# Output of a DFT surrogate for real and hypothetical materials (not simulated directly)

Calculations on rhombohedral Cs₂Pd₃RhTe₆ in R-3m, #166 with ML-HSE06 yield an estimated VBM–CBM gap of 0.37 eV.
With ML-r²SCAN, quasi-harmonic to first order, we obtain for cubic SrCu₃Ti₄O₁₂ in Im-3, #204 an αV/3 at 300 K (r2SCAN) of 10.4 ppm/K.
Calculations on a substitutional Te impurity at the As site in triclinic As₂S₃ in P-1, #2 with ML-r²SCAN+rVV10 with HSE06 band edges (remark: further charges may be stable) yield a (0/-) level relative to the valence band maximum of 1.43 eV.
With ML-r2SCAN, we obtain for tetragonal K₃Ta(O₂)₄ in I-42m, #121 a hole effective mass mh* of 5.8 mₑ.
Calculations on yttrium in iridium at 700 K with ML-r2SCAN yield a GB segregation free energy of -1.46 eV.
With ML-r²SCAN with hybrid band edges, we obtain for the interface between HfO₂ and GaAs (remark: a learned potential made the glass; this method failed a lab check) an electron tunneling barrier of 2.07 eV.
Calculations on orthorhombic Dy₂MgSe₄ in Pbam, #55 with ML-HSE06 (remark: 4f levels left out) yield an estimated VBM–CBM gap of 1.85 eV.
With ML-HSE06+SOC, we obtain for CdSSe (Se fraction 0.5)/MgSeTe (Te fraction 0.0625), pseudomorphic on InP(001) (remark: this method failed a lab check) a conduction band discontinuity ΔEc (positive if higher in MgSe₀.₉₃₇₅Te₀.₀₆₂₅) of 1.25 eV.